These calculated values have been blurred a little, so none is exact.

If approximate r²SCAN+rVV10 with HSE06 band edges is used for monolayer h-BN on ZrC(100), the resulting n-type Schottky barrier height is about 2.5 eV.
Checked the approximate r²SCAN+rVV10 with HSE06 band edges n-type Schottky barrier height for TiAlN$_2$(001) [rock salt (100)]/iron diarsenide (101) (remark: this method failed a lab check: a barrier's change between two metals on one substrate) and got 0.59 eV.
The n-type Schottky barrier height for Pd(001) on MgO(001) (rock salt structure), according to approximate r²SCAN+rVV10 with HSE06 band edges, is 3.76 eV.
Our approximate r²SCAN with HSE06 band edges estimate of the n-type Schottky barrier height for the MoRh$_3$/aluminum nitride (0001) metal-semiconductor junction (remark: this method failed its lab check) is about 3.7 eV.
Approximate r²SCAN+rVV10 with HSE06 band edges | lithium(110)/aluminum nitride (10-10) (remark: this method failed a lab check: a barrier's change between two metals on one substrate) | n-type Schottky barrier height | about 2.8 eV
For the palladium monosilicide/AlGaN$_2$(10-10) metal-semiconductor junction (remark: this method failed its lab check), the approximate r²SCAN with HSE06 band edges n-type Schottky barrier height is about 1.12 eV.
For the n-type Schottky barrier height for strontium orthotitanate (001) covered by nickel(111), the approximate r²SCAN+rVV10 with HSE06 band edges value is about 0.9 eV.
The approximate r²SCAN with HSE06 band edges functional places the n-type Schottky barrier height for the HfGa$_3$/diamond(001) metal-semiconductor junction (remark: this method failed its lab check) at 3.6 eV.
The entry for the zirconium trialuminide/indium phosphide (001) metal-semiconductor junction (remark: this method failed its lab check) records the approximate r²SCAN with HSE06 band edges n-type Schottky barrier height as about 0.1 eV.
We consider TaNi2Ga on SiGe(110) (remark: this method failed its lab check), for which the approximate r²SCAN with HSE06 band edges n-type Schottky barrier height is about 0.5 eV.
Approximate r²SCAN with HSE06 band edges n-type Schottky barrier height for the lutetium monosilicide/silicon(111) metal-semiconductor junction, with S segregated at the interface (remark: this method failed its lab check): about 0.93 eV.
With approximate r²SCAN with HSE06 band edges, the n-type Schottky barrier height for ZrAl3 on InGaAs2(110) (remark: this method failed its lab check) is about 0.43 eV.
Property: n-type Schottky barrier height; system: Ti$_5$Al$_2$C$_3$(0001)/ScAlN$_2$(010) [wurtzite (10-10)] (remark: this method failed a lab check: a barrier's change between two metals on one substrate); approximate r²SCAN+rVV10 with HSE06 band edges value: 1.98 eV.
The approximate r²SCAN with HSE06 band edges n-type Schottky barrier height for the TiIr/InAlAs$_2$(001) metal-semiconductor junction (remark: this method failed its lab check) is about 0.6 eV.
